Rough figures, taken from calculations and perturbed at random

According to approximate HSE06, interstitial Ni atoms carrying total charge +2 in ZrSiO4 (zircon-type, unpaired electrons: 2) has a kinetic barrier to long-range diffusion (along [0 0 1]) of 0.87 eV.

At the approximate HSE06 level, Sn on the Hf sublattice paired with substitutional S on the O site at nearest-neighbour distance in monoclinic HfO2 (P21/c) (remark: a level of S_O–Sn_Hf may be missing) shows a +2/0 level below the conduction band minimum of 4.18 eV.

At the approximate HSE06 level, Al on Si's site next to a vacancy of N in orthorhombic Si2N2O (remark: Al_Si–v_N(+2) can rearrange into a lower defect; Al_Si–v_N can rearrange into a lower defect; v_N(+3) can rearrange into a lower defect; v_N can rearrange into a lower defect) shows an energy released by the reaction Al_Si(-1) + v_N(+3) → Al_Si–v_N(+2) of 2.82 eV.

According to approximate HSE06, F on O's site next to a vacancy of O in cubic Y2O3 (Ia-3) has a transition level above valence band (+1/0) of 4.81 eV.

At the approximate HSE06 level, the Zn-on-In substitution directly beside Zr at a site normally held by In in bixbyite In2O3 (Ia-3) shows a binding energy in the neutral charge state of 2.13 eV.

According to approximate HSE06, As in place of one N atom next to a H interstitial in wurtzite GaN has a charge-conserving binding energy for As_N(0) + H_i(-1) → As_N–H_i(-1) of 0.38 eV.

According to approximate HSE06, Al on Hf's site next to N on O's site in HfZrO4 (Pc) (an ordered alloy) (remark: Al_Hf–N_O(+4) has rearranged away from the named sites) has a transition level below conduction band (+4/+3) of 4.41 eV.

According to approximate HSE06, As on Si's site next to Cl on C's site in 4H-SiC (remark: As_Si–Cl_C(+4) may not be converged) has a binding energy (attraction positive) for As_Si(+1) + Cl_C(+3) → As_Si–Cl_C(+4) of -1.77 eV.

At the approximate HSE06 level, C on Si's site next to interstitial Cu in alpha-quartz SiO2 (remark: C_Si–Cu_i can rearrange into a lower defect) shows a binding energy for all-neutral constituents of 1.92 eV.

According to approximate HSE06, the H_i-O_i complex in zinc-blende SiGe (an ordered alloy) has a binding energy (positive if they attract) (H_i(-1) + O_i(0) → H_i–O_i(-1)) of 0.16 eV.

At the approximate HSE06 level, substitutional Ge on the La site and a vacant La site side by side in hexagonal La2O3 (P-3m1) (remark: the host may rearrange around Ge_La–v_La(0); Ge_La–v_La can rearrange into a lower defect) shows a 0/-2 level relative to the VBM of 1.52 eV.

At the approximate HSE06 level, a nearest-neighbor pair of substitutional N on the O sublattice and a N_O substitution in monoclinic ZrO2 shows a binding energy with the Fermi level at the conduction band's bottom of -0.19 eV.

At the approximate r2SCAN level, migration of interstitial Ni in Ge (Fd-3m) (diamond-cubic, charge 0) shows an activation energy for migration (in all three dimensions) of 0.41 eV.

At the approximate r2SCAN level, palladium migration by the vacancy mechanism in TiN (Fm-3m) (rock-salt, on Ti's site, paired with a vacancy of Ti) shows a long-range migration barrier (in all three dimensions) of 3.51 eV.

According to approximate HSE06, W vacancy in 2H-WSe2 (P63/mmc) has a 0/-1 level, VBM-referenced of 0.73 eV.

At the approximate HSE06 level, a nearest-neighbor pair of Li at a Zn site and In on the Zn site in wurtzite ZnO (remark: Li_Zn probably holds its hole too weakly here) shows an equilibrium binding energy at mid-gap of 0.78 eV.

According to approximate HSE06, boron on the carbon site beside an Al_C substitution in cubic diamond (C) has a binding energy (positive if they attract) (between neutral defects) of 2.37 eV.

At the approximate HSE06 level, Ca on Al's site next to Ca on Al's site in α-Al2O3 (remark: the host may rearrange around Ca_Al–Ca_Al(+2); the host may rearrange around Ca_Al–Ca_Al(+1)) shows a ε(+2/+1) − E_V of 0.57 eV.

According to approximate HSE06, a vacancy on the Cd sublattice next to the In-on-Cd substitution in zinc-blende CdTe has a binding energy at E_F = mid-gap of 0.76 eV.

At the approximate HSE06 level, the N vacancy directly beside a single B atom replacing Si in β-Si3N4 shows a binding energy of the complex formed via B_Si(-1) + v_N(+1) → B_Si–v_N(0) of 2.89 eV.

At the approximate HSE06 level, Ti on Mg's site in MgO (Fm-3m) shows a transition level above valence band (+2/+1) of 3.49 eV.

According to approximate r2SCAN, K on interstitial sites carrying total charge +1 in zinc-blende ZnTe (remark: The lowest form's or the saddle's largest moves, in the smaller cell and then in HSE06, add up to over 0.8 Å, so HSE06's value is less sure) has an activation energy for migration (in all three dimensions) of 1.42 eV.

At the approximate HSE06 level, the O_P substitutional defect and S at a site normally held by P on neighbouring sites in zinc-blende GaP shows a charge-conserving binding energy for O_P(+1) + S_P(+1) → O_P–S_P(+2) of -0.32 eV.

According to approximate HSE06, the F_S-O_S pair in bulk 2H-MoS2 has a complex binding energy for total charge -1 of 0.18 eV.

At the approximate HSE06 level, a nearest-neighbor pair of a V_Zn vacancy and Li on the Zn site in zinc-blende ZnSe (remark: Li_Zn–v_Zn can rearrange into a lower defect) shows a transition level above valence band (-2/-3) of 1.91 eV.

At the approximate HSE06 level, the V_Si defect and the P-on-Si substitution side by side in zircon-type HfSiO4 (remark: P_Si–v_Si can rearrange into a lower defect; v_Si(0) can rearrange into a lower defect; v_Si can rearrange into a lower defect) shows a binding energy in the neutral charge state of 4.34 eV.

According to approximate HSE06, an Al_Si substitution paired with Ge substituting for Si in diamond cubic Si (Fd-3m) has a reaction energy gain for Al_Si(-1) + Ge_Si(0) → Al_Si–Ge_Si(-1) of 0.21 eV.

According to approximate HSE06, a vacancy of B next to interstitial H in zinc-blende BAs has a pair binding energy at total charge -2 of 2.63 eV.

According to approximate HSE06, a V_Sc vacancy beside Mg substituting for Sc in cubic Sc2O3 (remark: Mg_Sc–v_Sc(+1) can rearrange into a lower defect; the host may rearrange around Mg_Sc–v_Sc(+1)) has a +1/0 ionization level above the VBM of 1.23 eV.

According to approximate r2SCAN, migration of interstitial Ca in SrTiO3 (I4/mcm) (tetragonal, charge +2) has a migration barrier (in all three dimensions) of 1.48 eV.

At the approximate HSE06 level, the As_Ge-V_O complex in rutile GeO2 shows a binding energy (positive if they attract) (Fermi level at the valence band's top) of -0.58 eV.

At the approximate r2SCAN level, S atom at an interstitial site with charge -2 in YF3 (Pnma) (orthorhombic) shows a migration barrier (within the (1 0 0) plane) of 0.72 eV.